| Compound | Functional | Remark | Young's modulus [GPa] |
|---|---|---|---|
| melt-quenched amorphous B0.91Zr0.09O1.124N0.281 | ML-r²SCAN+rVV10 | a learned potential made the glass | 59 |
| a-In0.48Ga0.45Si0.07O1.535 | ML-r²SCAN+rVV10 | a learned potential made the glass | 108 |
| amorphous Ta46Ti25Zr16Ge13 oxide | ML-r²SCAN+rVV10 | a learned potential made the glass | 97 |
| melt-quenched amorphous (Ta2O5)0.556(Y2O3)0.154(HfO2)0.291 | ML-r²SCAN+rVV10 | a learned potential made the glass | 104 |
| melt-quenched amorphous (La2O3)0.76(Ta2O5)0.24 | ML-r²SCAN+rVV10 | a learned potential made the glass | 84 |
| melt-quenched amorphous Ga3B37P60 (at.%) | ML-r²SCAN | a learned potential made the glass; the modulus is about 15% above a fully relaxed glass's | 99 |
| amorphous W70B19Mo11 | ML-r²SCAN | a learned potential made the glass; the modulus is about 15% above a fully relaxed glass's | 251 |
| melt-quenched amorphous Zr0.64Hf0.36O0.633N0.911 | ML-r²SCAN+rVV10 | a learned potential made the glass | 155 |
| melt-quenched amorphous Zr0.5Al0.29Sc0.21O1.105N0.43 | ML-r²SCAN+rVV10 | a learned potential made the glass | 149 |
| melt-quenched amorphous (GeO2)0.482(In2O3)0.176(SnO2)0.341 | ML-r²SCAN+rVV10 | a learned potential made the glass | 97 |
| melt-quenched amorphous H62Si38 (1.683 g/cm3) | ML-r²SCAN+rVV10 | a learned potential made the glass | 35.0 |
| melt-quenched amorphous Ge15As13Se72 (at.%) | ML-r²SCAN+rVV10 | a learned potential made the glass | 13.3 |
| melt-quenched amorphous Cr55Ti23H22 (at.%, 2.175 g/cm3) | ML-r²SCAN+rVV10 | a learned potential made the glass | 129 |
| melt-quenched amorphous (CaO)0.5(TiO2)0.5 | ML-r²SCAN+rVV10 | a learned potential made the glass | 89 |
| a-Ni64Si26B10 (at.%, 2.763 g/cm3) | ML-r²SCAN+rVV10 | a learned potential made the glass | 207 |
| a-Ta70Li11Si19 (at.%) | ML-r²SCAN | a learned potential made the glass; the modulus is about 15% above a fully relaxed glass's | 155 |
| melt-quenched amorphous (Y2O3)0.8(La2O3)0.2 | ML-r²SCAN+rVV10 | a learned potential made the glass | 101 |
| melt-quenched amorphous Fe77Ni6N17 (at.%) | ML-r²SCAN | a learned potential made the glass; the modulus is about 15% above a fully relaxed glass's | 148 |
| melt-quenched amorphous Si0.8W0.2O0.776N0.949 | ML-r²SCAN+rVV10 | a learned potential made the glass | 152 |
| amorphous Ta56Te22Si22 oxide | ML-r²SCAN+rVV10 | a learned potential made the glass | 74 |
| amorphous Hf47Y30Si23 oxide | ML-r²SCAN+rVV10 | a learned potential made the glass | 118 |
| amorphous In21La31Te48 | ML-r²SCAN+rVV10 | a learned potential made the glass | 37.1 |
| amorphous Zr60Bi29Sr11 oxide | ML-r²SCAN+rVV10 | a learned potential made the glass | 89 |
| melt-quenched amorphous (MgO)0.824(B2O3)0.176 | ML-r²SCAN+rVV10 | a learned potential made the glass | 107 |
| a-Fe46Ni32Zr22 (at.%) | ML-r²SCAN | a learned potential made the glass; the modulus is about 15% above a fully relaxed glass's | 117 |
| amorphous As40Al21Te39 | ML-r²SCAN+rVV10 | a learned potential made the glass | 28.2 |
| melt-quenched amorphous (Nb2O5)0.46(GeO2)0.394(TiO2)0.146 | ML-r²SCAN+rVV10 | a learned potential made the glass | 64 |
| melt-quenched amorphous Ge6Te28Se66 (at.%) | ML-r²SCAN+rVV10 | a learned potential made the glass | 14.8 |
| a-Fe39Co26B35 (at.%) | ML-r²SCAN | a learned potential made the glass; the modulus is about 15% above a fully relaxed glass's | 214 |
| amorphous Nb58La24Ti18 oxide | ML-r²SCAN+rVV10 | a learned potential made the glass | 81 |
| amorphous Hf54Si26Ta20 oxide | ML-r²SCAN+rVV10 | a learned potential made the glass | 106 |
| amorphous In74N13C9H4 at 2.348 g/cm³ | ML-r²SCAN+rVV10 | a learned potential made the glass | 68 |